Calculated results with some random noise added

m-HfO$_{2}$, Nb–Sr defect pair (Nb$_\text{Hf}$–Sr$_\text{Hf}$) | approximate HSE06 hybrid DFT (remark: the host may rearrange around Sr_Hf(0)) | complex binding energy (neutral defects, positive = bound) 2.91 eV
alpha-Al$_{2}$O$_{3}$ in R$\bar{3}$c, #167, La–La defect pair (La$_\text{Al}$–La$_\text{Al}$) | approximate HSE06 hybrid DFT | complex binding energy (La$_\text{Al}^{•}$ + La$_\text{Al}^{•}$ ⇌ (La$_\text{Al}$-La$_\text{Al}$)$^{••}$, positive = bound) -0.1 eV
HfZrO$_{4}$ in Pc, #7, C–F defect pair (C$_\text{O}$–F$_\text{O}$), an ordered alloy | approximate HSE06 hybrid DFT | E(3+/1+) - E$_{VBM}$ 2.81 eV
α-GaN, Al–Ga defect pair (Al$_\text{Ga}$–Ga$_\text{i}$) | approximate HSE06 hybrid DFT (remark: Al_Ga–Ga_i(+3) has rearranged away from the named sites; the host may rearrange around Al_Ga–Ga_i(+1)) | E(3+/1+) - E$_{VBM}$ 2.13 eV